Surrogate-model predictions

diamond cubic Si in Fd-3m, Fe atom at an interstitial site paired with a Ni_i interstitial
functional: ML-predicted HSE06
complex binding energy with E_F at mid-gap: 0.18 eV

CuAu-type InGaAs2, substitutional zinc on the indium sublattice beside a Mg_Ga substitution, an ordered alloy
functional: ML-estimated HSE06
binding energy (positive if they attract) (between neutral defects): -0.01 eV

4H-SiC, Cl_C-N_C complex
functional: surrogate HSE06
complex binding energy for total charge +4: -1.28 eV

zinc-blende ZnSe in F-43m, C at a site normally held by Se as a nearest neighbour of Li on the Zn sublattice
functional: surrogate HSE06
E_B (neutral): 0.47 eV

zinc-blende CdTe, one Mg atom in place of a host Cd atom adjacent to Ti substituting for Cd
functional: ML-estimated HSE06
Fermi-level-dependent binding energy at the valence band's top: 0.03 eV

wurtzite GaN in P63mc, 1NN complex of a vacant Ga site with Cl substituting for N
functional: ML-predicted HSE06
remark: shallow levels aren't counted
ε(+2/+1) above the valence band maximum: 0.46 eV

sapphire (Al2O3), La_Al substitutional defect paired with substitutional Mn on the Al site at nearest-neighbour distance
functional: surrogate HSE06
remark: shallow levels aren't counted
charge transition level (+1/0) below the conduction band minimum: 5.84 eV

zinc-blende GaAs, Mg_Ga substitution next to Nb at a Ga site
functional: ML-estimated HSE06
remark: shallow levels aren't counted
transition level above valence band (+1/0): 0.67 eV

cubic Y2O3 in Ia-3, Mg on Y's site next to interstitial Li
functional: surrogate HSE06
charge-conserving binding energy for Mg_Y(-1) + Li_i(+1) → Mg_Y–Li_i(0): 0.74 eV

m-HfO2, C interstitial paired with Re occupying one Hf site at nearest-neighbour distance
functional: ML-estimated HSE06
remark: shallow levels aren't counted
location of ε(+5/+3) above the valence band edge: 2.41 eV

crystalline InGaZnO4, with Ga and Zn ordered in rows, Al occupying one Zn site next to Be substituting for Zn
functional: estimated HSE06
remark: shallow levels aren't counted
E(+2/+1) − E_VBM: 0.01 eV

monoclinic Ga2O3, complex of substitutional niobium on the gallium sublattice and interstitial gallium
functional: estimated HSE06
binding energy (positive if they attract) (between neutral defects): 0.68 eV

SiO2, interstitial As in the +3 charge state, α-quartz
functional: ML-predicted r2SCAN
migration barrier: 0.57 eV

MgO in Fm-3m, La_Mg-Mn_i pair
functional: ML-predicted HSE06
remark: shallow levels aren't counted
ε(+5/+4) − E_V: 0.48 eV

zinc-blende SiGe, nearest-neighbor pair of a C atom occupying a Si site and Ag in place of one Ge atom, an ordered alloy
functional: surrogate HSE06
remark: shallow levels aren't counted
thermodynamic 0/-1 level above the valence band: 0.37 eV

rutile TiO2 in P42/mnm, Fe on Ti's site next to Mg on Ti's site
functional: ML-HSE06
binding energy (positive if they attract) (Fe_Ti(-1) + Mg_Ti(-2) → Fe_Ti–Mg_Ti(-3)): -0.1 eV

ZnS in F-43m, +1 state of Ga on interstitial sites, zinc-blende
functional: ML-estimated HSE06
migration barrier: 0.93 eV

monoclinic ZrO2, Nb_Zr-Re_Zr pair
functional: surrogate HSE06
remark: shallow levels aren't counted
+1/0 ionization level above the VBM: 3.76 eV

β-Si3N4, nearest-neighbour configuration of the V_Si defect and the Mn interstitial
functional: estimated HSE06
remark: shallow levels aren't counted
energy of the +2/+1 transition below the conduction band bottom: 5.49 eV

cubic InP in F-43m, first-neighbour pair formed by a single Li atom replacing In and interstitial Mn
functional: estimated HSE06
defect-pair binding energy for Li_In(-2) + Mn_i(+1) → Li_In–Mn_i(-1): 1.29 eV

wurtzite AlN, Ni_Al-O_N complex
functional: surrogate HSE06
binding energy of the 0 complex: 1.15 eV

cubic Sc2O3, first-neighbour pair formed by an empty O lattice site and Al substituting for Sc
functional: surrogate HSE06
association energy for Al_Sc(0) + v_O(+2) → Al_Sc–v_O(+2): 0.66 eV

zircon-type HfSiO4, Mn_Hf-Sn_Si pair
functional: surrogate HSE06
remark: shallow levels aren't counted
position of the +1/0 level above the VBM: 1.19 eV

diamond, first-neighbour pair formed by Au occupying one C site and the Mg-on-C substitution
functional: estimated HSE06
remark: shallow levels aren't counted
(0/-1) level measured from the valence band maximum: 2.6 eV